Machine-learning estimates, not calculations

compound; theory; interface separation energy [J m⁻²]
orthorhombic SrGd2O4(001)/monoclinic HfS3(001) stack; ML-predicted r2SCAN+rVV10; 0.53